A fitted model's guesses for real and hypothetical materials (not first-principles results):

ML-DFT-PBEsol run on Sr2V3Ni6P7 [P4/nmm, No. 129] finished: resistivity ρ at 300 K = 76 micro-ohm cm
ML-DFT-r2SCAN run on Zn on top of a-HfO2, with 7 O/nm² at the interface (remark: a learned potential made the glass) finished: unrelaxed W_sep = 3.3 J m⁻²